{"compound": "trigonal HgTc2O8", "space_group": "P-3", "method": "ML-HSE06 hybrid DFT", "estimated band gap [eV]": 3.85}
{"compound": "orthorhombic SrCuSb2", "space_group": "Pnma", "method": "ML-HSE06 hybrid DFT", "estimated band gap [eV]": 0.00}
{"compound": "Ni7PtAl16S32", "space_group": "Amm2", "method": "ML-HSE06 hybrid DFT", "estimated band gap [eV]": 1.29}
{"compound": "Na2RuC4", "space_group": "C2/m", "method": "ML-GW (G0W0 from HSE06)", "estimated band gap [eV]": 2.32}
{"compound": "monoclinic K2Na3TlI6", "space_group": "C2/m", "method": "ML-HSE06 hybrid DFT", "estimated band gap [eV]": 4.04}
{"compound": "orthorhombic Zn2AlVN4", "space_group": "Pbca", "method": "ML-HSE06 hybrid DFT", "estimated band gap [eV]": 3.17}
{"compound": "CrMoRuO8", "space_group": "R-3", "method": "ML-HSE06 hybrid DFT", "estimated band gap [eV]": 1.17}
{"compound": "rhombohedral Li5Al2Ga3O10", "space_group": "R-3m", "method": "an ML model of an optimally tuned hybrid with spin-orbit coupling", "estimated band gap [eV]": 7.54}
{"compound": "orthorhombic MgCaPdO3", "space_group": "Imm2", "method": "ML-HSE06 hybrid DFT", "estimated band gap [eV]": 1.92}
{"compound": "monoclinic BP2O2N3", "space_group": "Cm", "method": "ML-HSE06 hybrid DFT", "estimated band gap [eV]": 6.37}
{"compound": "triclinic C16H13IO2As", "space_group": "P-1", "method": "ML-HSE06 hybrid DFT", "estimated band gap [eV]": 3.50}
{"compound": "cubic Ca3LaAs3", "space_group": "P213", "method": "ML-HSE06 hybrid DFT", "estimated band gap [eV]": 1.68}